Neither calculated nor measured, every value below is a machine-learned model's estimate of what the named method would find. Some random noise has been added.

Estimated r2SCAN meta-GGA predicts the dopant segregation energy (positive if the dopant prefers the semiconductor interior to every interface site) for Al substituting for Si at the interface of SiGe (001) with an overlayer of Cr3Ge (remark: an idealized interface) to be -1.06 eV.
The estimated r2SCAN meta-GGA segregation energy (negative when the best interface site is more stable than a site inside the semiconductor) for a single Pt interstitial at the buried interface of Nb3Ge (A15)-covered Si (111) (remark: an idealized interface) is about -2.1 eV.
Estimated r2SCAN meta-GGA puts the relaxed interfacial work of separation for Ta (110)/HfO2 (001) (tetragonal zirconia type) with 10.5 atoms/nm² of F between film and substrate (remark: not checked against measurements) at about 0.6 J m-2.
[estimated HSE06 hybrid DFT] The neutral-state binding energy for 1L MoTe2 containing one Cl atom adsorbed on the sheet and C at a site normally held by Te as nearest neighbours is 1.6 eV.
The estimated HSE06 hybrid DFT result for the binding energy Eb (positive if bound) for neutral pair from neutral constituents of Cr on the Si site complexed with S in an interstitial position (Cr_Si–S_i) in ZrSiO4 (#141) is about 1.73 eV.
With estimated HSE06 hybrid DFT, the binding energy (positive if they attract) (between neutral defects) for Mn on Ge's site next to N on Ge's site in zinc-blende SiGe (F-43m, an ordered alloy) is about 1.63 eV.
Using estimated HSE06 hybrid DFT, we find that the binding energy (positive if they attract) (between neutral defects) for a vacancy of O next to Br on O's site in bixbyite In2O3 (Ia-3) is 0.3 eV.
Q: What is the estimated r2SCAN meta-GGA relaxed work of separation (impurity left on the energetically preferred surface) for TiN (001) on FeB-structured TiB (210) with C at an areal density of 10.2 nm^-2 between them (remark: not checked against measurements)? A: 0.39 J m-2.
We consider a single Mn interstitial at an interface site in the TiB (relaxed from COD 9008946)/Si (110) stack (remark: an idealized interface), for which the estimated r2SCAN meta-GGA bulk-to-interface transfer energy (dopant energy at the best interface site minus that in the semiconductor) is about -1.9 eV.
Within the estimated HSE06 hybrid DFT approximation, the incremental binding energy (separate cluster and interstitial minus the combined complex, all neutral) for the defect in diamond cubic Si made by adding Zn at an interstitial site to the Te2V cluster takes the value 3.56 eV.
For interstitial Ag next to interstitial Na in tetragonal SrTiO3 (I4/mcm), we find the estimated HSE06 hybrid DFT E_b (> 0 is attractive) for neutral defects to be 0.9 eV.
For the pairing energy (neutral defects, positive means attraction) for H on S's site next to interstitial Ti in 2H-WS2 (P63/mmc), the estimated HSE06 hybrid DFT value is about 1.8 eV.
Within the estimated HSE06 hybrid DFT approximation, the binding energy (positive if they attract) (between neutral defects) for Zn on Ge's site next to interstitial Sc in zinc-blende SiGe (F-43m, an ordered alloy) takes the value 2.47 eV.
Applied to the As-C pair (As_{Te}–C_{Te}) in Te1 Zn1, estimated HSE06 hybrid DFT gives the binding energy (positive if they attract) (between neutral defects) as -0.3 eV.
What does estimated HSE06 hybrid DFT give for the neutral binding energy (referenced to the two isolated neutral defects, positive if pairing is favoured) of the first-neighbour pair formed by one Pt atom in place of a host W atom and substitutional Be on the W site in 1L WSe2? about 1.5 eV.
The estimated r²SCAN+rVV10 functional places the relaxed separation work for K (110)/Ti-terminated 211 MAX-structured Ti2AlN (0001) with an amount of Cl equivalent to 1.50 ML between film and substrate (remark: this method has passed no lab check, and failed one on pairs that react) at 0.63 J m-2.
With the estimated r²SCAN+rVV10 functional, the relaxed work of separation (impurity left on the energetically preferred surface) for a film of Ru (0001) on rock salt-structured SrO (110) with Cl at 8.0 atoms per nm² at the interface (remark: this method failed a lab check: a work of adhesion's change between two substrates) works out to 0.92 J m-2.
